Estimated by a model fitted to DFT

Q: What does ML-predicted HSE06 give for a hydrogen interstitial paired with interstitial potassium in zinc-blende SiGe (F-43m) (an ordered alloy)?
A: The binding energy (positive if they attract) (H_i(-1) + K_i(+1) → H_i–K_i(0)) is 0.7 eV.

Task: estimate the ML-estimated HSE06 result for the C_O-Fe_Zn complex in wurtzite ZnO (remark: shallow levels aren't counted).
Answer: +4/+2 charge-state transition energy above the VBM 0.08 eV

Q: What does ML-predicted HSE06 give for a Co_i interstitial beside a vacant In site in zinc-blende InP (remark: shallow levels aren't counted)?
A: The -1/-2 ionization level above the VBM is 1.2 eV.

Task: estimate the ML-estimated HSE06 result for substitutional Ni on the Ga site as a nearest neighbour of F substituting for N in wurtzite GaN.
Answer: neutral binding energy 2.9 eV